Machine-learning estimates, not calculations

| formula | functional | remark | separation work [J/m²] |
|---|---|---|---|
| film of YPt2(110) on Nb3Au(110) | ML-estimated r2SCAN+rVV10 | - | 4.61 |
| film of HfRu(111) on WSi2(110) | ML-estimated r2SCAN+rVV10 | - | 4.99 |
| film of Ti3O(10-10) on Ir(100) | ML-estimated r2SCAN+rVV10 | - | 5.79 |
| film of Po(100) on SrTiO3(110) | ML-estimated r2SCAN+rVV10 | this method failed a lab check: work of separation | 0.5 |
| P63/mmc Hf(0001) on Fm-3m Cu(100) | ML-estimated r2SCAN+rVV10 | - | 3.87 |
| film of SrGa4(103) on Ni3Sn4(001) | ML-estimated r2SCAN+rVV10 | - | 1.56 |
| film of Co2B(101) on NiGe(101) | ML-estimated r2SCAN+rVV10 | - | 3.93 |
| Pm-3m AuZn(100) on F-43m GaAs(100) | ML-estimated r2SCAN+rVV10 | this method failed a lab check: work of separation | 1.57 |
| film of ZnSnP2(110) on CoF2(100) | ML-estimated r2SCAN+rVV10 | - | 0.62 |
| film of VN(100) on SrTiO3(100) | ML-estimated r2SCAN+rVV10 | this method failed a lab check: work of separation | 2.33 |
| film of TmMg(100) on HfB12(111) | ML-estimated r2SCAN+rVV10 | - | 4.52 |
| film of Gd3BiO3(100) on PdS2(001) | ML-estimated r2SCAN+rVV10 | - | 1.15 |